# Neural-network predictions for real and hypothetical materials (not calculations)

VH2/AlGaSb2(001) stack by ML-r2SCAN with HSE06 band edges (remark: this method failed a lab check) → electron barrier 0.38 eV
Ca2InNbO6 [Pm-3m] by ML-r²SCAN → electron effective mass 1.13 m_e
In7Cu6Ni8Pd7Rh9 [Cmmm] by ML-r²SCAN → formation energy -0.19 eV/atom
amorphous Ta55Y45 oxide by ML-r2SCAN+rVV10 (remark: a learned potential made the glass) → density 7.02 g/cm³
non-crystalline (In2O3)0.46(ZrO2)0.292(WO3)0.248 by ML-r2SCAN with HSE06's shift (remark: a learned potential made the glass; this method failed a lab check) → predicted Tauc gap 3.61 eV
VS2–1L SnSe interface by ML-r2SCAN+rVV10 with HSE06 band edges (remark: this method failed a lab check) → electron barrier 1.51 eV
Rb2VSe2S [C2/m] by ML-HSE → predicted band gap 2.12 eV
monolayer HfS2 on Ir(110) by ML-r2SCAN+rVV10 with HSE06 band edges (remark: this method failed a lab check) → electron barrier 0.60 eV
indium antimonate [I41md], Sb self-interstitial (Sb(i)) by ML-DD-RSH-CAM (remark: further charges may be stable) → transition level above valence band (+1/0) 3.69 eV
Al0.875Ga0.125As0.625Sb0.375–In0.4375Ga0.5625As0.75Sb0.25 heterointerface (substrate: InP(001)) by ML-HSE06+SOC (remark: this method failed a lab check) → electron barrier from the first layer into the second -0.75 eV
Sc4VSi3(10-10) [P-31m] by ML-r²SCAN → surface energy 1.60 J/m2
CdGa4Sb4Se [R3m], Pr incorporated on the Cd sublattice (Pr(Cd)) by ML-HSE (remark: further charges may be stable; 4f levels left out) → transition level above valence band (0/-1) 0.97 eV
Ce4Ni9Al27 [C2/c] by ML-r²SCAN → shear modulus 84 GPa
CaIn2SiBi2O9 [Cm], at 300 K by ML-r²SCAN → isotopically pure lattice thermal conductivity 1.62 W/(m K)
2L-ZrTe2 by ML-r2SCAN+rVV10 (remark: this method failed a lab check) → work of separation 0.323 J/m²
P4/nmm LaOCl(001) on P-3m1 CaMg2N2(0001) by ML-r2SCAN+rVV10 with HSE06 band edges → valence offset (film less substrate) -4.49 eV
Nb5Fe3P4PdRu6 [P3m1] by ML-r²SCAN (remark: without LO-TO splitting) → highest zone-center phonon 379 cm-1
Al0.9375Ga0.0625Sb0.8125P0.1875–GaAsP (18.75% P) heterointerface (substrate: GaAs(001)) by ML-HSE06+SOC (remark: this method failed a lab check) → electron barrier from the first layer into the second 0.14 eV
IrS3(001) [Pnnm] by ML-r2SCAN+rVV10 → work function 5.52 eV
Cs2BaI4 [I-42d] by ML-r²SCAN (remark: without LO-TO splitting) → highest zone-center phonon 112 cm-1
Ba3Al2Se6(001) [C2/c], from the bulk band edges by ML-r2SCAN+rVV10 → ionization potential 5.20 eV
TiSb/ZnO(0001) stack by ML-r2SCAN with HSE06 band edges (remark: this method failed a lab check) → electron barrier -0.86 eV
amorphous ZrO2 covered by crystalline NbAlN2 by ML-r²SCAN (remark: a learned potential made the glass; this method failed a lab check) → effective work function 3.84 eV
non-crystalline (TiO2)0.394(GeO2)0.33(SiO2)0.213(B2O3)0.064 by ML-r²SCAN (remark: a learned potential made the glass) → static dielectric constant 8.5